Machine-learning estimates for real and hypothetical materials (not first-principles results).

When MgPd5Al2 (space group I4/mmm) is calculated with ML-DFT-r2SCAN, the hydrostatic bulk modulus is 155 GPa. When cubic Ba₆Zn₂Ga₃Sb₄Ru₂ (space group F4̄3m, cubic) is calculated with ML-DFT-r2SCAN, the hydrostatic bulk modulus is 42 GPa. When rhombohedral CaPd₂Sn (space group R3̄m, rhombohedral) is calculated with ML-DFT-r2SCAN, the hydrostatic bulk modulus is 61 GPa. We ran ML-r²SCAN+rVV10 on Ca6AuAs5 (space group C2/m) and found that its hydrostatic bulk modulus is 51 GPa. When monoclinic V₂CrPt₈ (space group C2/m, monoclinic) is calculated with ML-DFT-r2SCAN, the hydrostatic bulk modulus is 233 GPa. We ran ML-DFT-r2SCAN on rhombohedral Sr₆Sn₇ (space group R3̄m, rhombohedral) and found that its hydrostatic bulk modulus is 34 GPa. When monoclinic Sr₂Ir₂Zn₃ (space group C2/m, monoclinic) is calculated with ML-DFT-r2SCAN, the hydrostatic bulk modulus is 67 GPa. When triclinic Ce₂Pd₃PtO₈ (space group P1̄, triclinic) is calculated with ML-DFT-r2SCAN, the hydrostatic bulk modulus is 149 GPa. We ran ML-DFT-r2SCAN on tetragonal AlCr₄Te₄ (space group I4/m, tetragonal) and found that its hydrostatic bulk modulus is 32 GPa. We ran ML-DFT-r2SCAN on trigonal Si₆MgAs₂ (space group P3̄c1, trigonal) and found that its hydrostatic bulk modulus is 65 GPa. We ran ML-DFT-r2SCAN on AgSbOSe (space group P21) and found that its hydrostatic bulk modulus is 24 GPa. We ran ML-DFT-r2SCAN on K2ZnBr4 (space group Pnma) and found that its hydrostatic bulk modulus is 14 GPa. When tetragonal Al₂Zn₉InPd₈Pt₄ (space group I4mm, tetragonal) is calculated with ML-DFT-r2SCAN, the hydrostatic bulk modulus is 165 GPa. We ran ML-r²SCAN+rVV10 on orthorhombic Mo₂Sb₃P₂ (space group Pmmm, orthorhombic) and found that its hydrostatic bulk modulus is 93 GPa. When cubic NbCo₄Cu (space group F4̄3m, cubic) is calculated with ML-DFT-r2SCAN, the hydrostatic bulk modulus is 195 GPa. When triclinic AgH₂P₃O₉ (space group P1̄, triclinic) is calculated with ML-DFT-r2SCAN, the hydrostatic bulk modulus is 26 GPa. When tetragonal BaRh₃Si₆ (space group P4̄m2, tetragonal) is calculated with ML-r²SCAN+rVV10, the hydrostatic bulk modulus is 134 GPa. When NiAu3Ga (space group Cmcm) is calculated with ML-DFT-r2SCAN, the hydrostatic bulk modulus is 151 GPa. When orthorhombic ScCo₅Ti₃ (space group Pnma, orthorhombic) is calculated with ML-DFT-r2SCAN, the hydrostatic bulk modulus is 148 GPa. We ran ML-r²SCAN+rVV10 on hexagonal VSi₁₀N₂H₈F₃ (space group P6₃/mmc, hexagonal) and found that its hydrostatic bulk modulus is 33 GPa. We ran ML-DFT-r2SCAN on tetragonal ordered Mg₀.₅Zn₀.₅Ru (space group I4/mmm, tetragonal) and found that its hydrostatic bulk modulus is 151 GPa. We ran ML-DFT-r2SCAN on orthorhombic ScCo₅ (space group Cmmm, orthorhombic) and found that its hydrostatic bulk modulus is 158 GPa. When rhombohedral NaGa₃TeO₆ (space group R3̄c, rhombohedral) is calculated with ML-DFT-r2SCAN, the hydrostatic bulk modulus is 87 GPa. When Ba2CaSnO (space group I4/mmm) is calculated with ML-r²SCAN+rVV10, the hydrostatic bulk modulus is 44 GPa. When triclinic O₈H₈Cl₂CdN₂S₂ (space group P1̄, triclinic) is calculated with ML-r²SCAN+rVV10, the hydrostatic bulk modulus is 22 GPa. When orthorhombic ScAg₂Sn₃ (space group Cmmm, orthorhombic) is calculated with ML-DFT-r2SCAN, the hydrostatic bulk modulus is 70 GPa. When monoclinic Ti₂InTe₂S₃ (space group C2/m, monoclinic) is calculated with ML-r²SCAN+rVV10, the hydrostatic bulk modulus is 36 GPa. When monoclinic Rb₃AlO₃ (space group C2/m, monoclinic) is calculated with ML-r²SCAN+U, the hydrostatic bulk modulus is 39 GPa. When hexagonal Ir₆GeAs₂ (space group P6̄2m, hexagonal) is calculated with ML-DFT-r2SCAN, the hydrostatic bulk modulus is 243 GPa. We ran ML-DFT-r2SCAN on Ta3Ti2V3Ga4C4 (space group P3m1) and found that its hydrostatic bulk modulus is 183 GPa. We ran ML-DFT-r2SCAN on orthorhombic TiIrCuCa (space group Cmme, orthorhombic) and found that its hydrostatic bulk modulus is 93 GPa. We ran ML-DFT-r2SCAN on orthorhombic MnPtRuGa (space group Imma, orthorhombic) and found that its hydrostatic bulk modulus is 203 GPa.